| Compound | Symmetry | System | Method | Remark | Result |
|---|---|---|---|---|---|
| trigonal Cr$_{2}$TiCN$_{2}$(01$\bar{1}$2) surface | #164 | - | ML-r2SCAN meta-GGA | - | work function Φ 3.82 eV |
| NbSeCl | R3m | - | ML-r2SCAN+rVV10 | - | ΔE$_{f}$ -1.33 eV atom⁻¹ |
| trigonal Sr$_{2}$Nb$_{2}$Ga$_{6}$SnGe | #156 | - | ML-r2SCAN meta-GGA | - | ΔE$_{f}$ -0.40 eV atom⁻¹ |
| tetragonal Pd$_{3}$Au$_{2}$Sb(203) surface | #123 | - | ML-RPBE | - | *OH adsorption energy ΔE from RPBE 0.86 eV |
| ZnMg3Se4 | P3m1 | - | ML-r2SCAN meta-GGA | - | clamped-ion permittivity ε$_{∞}$ computed with the r2SCAN functional 4.70 |
| Ga2BiAl | I-42d | - | ML-r2SCAN+rVV10 | - | modulus of rigidity 26.4 GPa |
| As2 Na1 S6 Sb1 | Cc | - | ML-r2SCAN+rVV10 | - | bulk modulus 19.8 GPa |
| trigonal La$_{2}$Y$_{2}$Te$_{3}$Se$_{3}$(11$\bar{2}$0) surface | #150 | from the bulk band edges | ML-HSE06 hybrid DFT | - | ionization potential 5.33 eV |
| a-Y$_{2}$O$_{3}$-HfO$_{2}$-TiO$_{2}$ (35.1 mol% Y$_{2}$O$_{3}$ and 28.4 mol% TiO$_{2}$, balance HfO$_{2}$) | - | - | ML-r2SCAN meta-GGA | a learned potential made the glass | static relative permittivity 20.7 |
| hexagonal Zr$_{3}$Co$_{2}$Zn$_{3}$ | #189 | - | ML-r2SCAN meta-GGA | - | bulk modulus 117 GPa |
| tetragonal scandium phosphate (ScPO$_{4}$) | #141 | V$_{\mathrm{O}}$ | ML-DD-RSH-CAM | further charges may be stable | (+/0) level relative to the valence band maximum 3.98 eV |
| rhombohedral Rh$_{4}$Sn$_{3}$As | #146 | neutral V$_{\mathrm{Sn}}$, Sn-rich growth conditions | ML-r2SCAN meta-GGA | - | E$_{form}$ 1.60 eV |